ML-DFT (r2SCAN) predicts that Rh4Ni5Mn (C2/m) has an interband ε2 at 1.5 eV of 38.4.

ML-DFT (r2SCAN) predicts that ScHfAlGa (P4mm) has an interband ε2 at 1 eV of 30.2.